These calculated values have been blurred a little, so none is exact.

In this work, the (-/2-) charge transition level above the VBM for a S dopant on an O site adjacent to a C dopant on a Si site (SO–CSi) in alpha-quartz silicon dioxide (P3_221) (remark: C_Si–S_O(-2) can rearrange into a lower defect; some electrons of C_Si–S_O(-2) may be the host's own; C_Si–S_O can rearrange into a lower defect; the host may rearrange around C_Si–S_O(-2)) at the approximate HSE06 level is about 6.9 eV.
For the (6+/4+) charge transition level above the VBM for a Zr dopant on a Hf site adjacent to a S dopant on an O site (ZrHf–SO) in monoclinic hafnium dioxide (remark: S_O–Zr_Hf(+6) has rearranged away from the named sites; S_O–Zr_Hf(+6) may not be converged), the approximate HSE06 value is about 1.1 eV.
Going by approximate r²SCAN, the (2+/0) charge transition level above the VBM for a Te dopant on an As site adjacent to an O dopant on an As site (TeAs–OAs) in ZB gallium(III) arsenide (remark: the host may rearrange around O_As–Te_As(0)) should be 0.3 eV.
For reference, the approximate r²SCAN (+/0) charge transition level above the VBM for a La dopant on a Hf site (LaHf) in zircon-type hafnium orthosilicate is -0.29 eV.
The value we adopt for the approximate r²SCAN (-/3-) charge transition level above the VBM of Ga on Hf's site in HfZrO4 (Pc, an ordered alloy) (remark: some electrons of Ga_Hf(-3) may be the host's own; the host may rearrange around Ga_Hf(-3)) is about 4.14 eV.
Approximate r²SCAN predicts the (+/0) charge transition level above the VBM for Mg on a lattice site adjacent to As on a lattice site (MgC–AsC) in cubic C (carbon) (Fd-3m) to be about 1.41 eV.
The approximate HSE06 functional places the (0/2-) charge transition level above the VBM for B on Mg's site next to N on O's site in MgO (Fm-3m) at about 5.82 eV.
Within approximate HSE06, the (+/0) charge transition level above the VBM for a Zr dopant on an Y site (ZrY) in cubic yttrium(III) oxide comes to about 5.1 eV.
Within approximate PBE0, the (-/2-) charge transition level above the VBM for Ca on Ga's site next to Li on Ga's site in β-Ga2O3 (C2/m) comes to 2.2 eV.
The table lists the approximate HSE06 (2+/+) charge transition level above the VBM for interstitial C next to interstitial O in 4H-SiC (P63mc) as about 1.1 eV.
As for Lu on Hf's site next to Si on Hf's site in monoclinic HfO2 (P21/c) (remark: some electrons of Lu_Hf–Si_Hf(-2) may be the host's own; some electrons of Lu_Hf–Si_Hf(-3) may be the host's own), the (2-/3-) charge transition level above the VBM with approximate r²SCAN comes out at about 4.68 eV.
For a Nb dopant on a Zr site adjacent to a Ca dopant on a Zr site (NbZr–CaZr) in monoclinic zirconium oxide (P2_1/c) (remark: the host may rearrange around Ca_Zr–Nb_Zr(+1)), approximate r²SCAN gives the (+/-) charge transition level above the VBM as about 0.29 eV.
Going by approximate HSE06, the (-/2-) charge transition level above the VBM for F in an interstitial position adjacent to a Ca dopant on a Ga site (F_i–Ca_Ga) in wurtzite gallium(III) nitride (remark: Ca_Ga–F_i can rearrange into a lower defect) should be 1.25 eV.
In approximate HSE06, the (0/-) charge transition level above the VBM associated with a missing O atom adjacent to a Hf dopant on an Al site (VO–HfAl) in theta-aluminium oxide is 5.76 eV.
Q: What is the approximate r²SCAN (2+/0) charge transition level above the VBM for an O dopant on a C site adjacent to an O dopant on a C site (OC–OC) in 4H-silicon carbide (P6_3mc)? A: 1.4 eV.
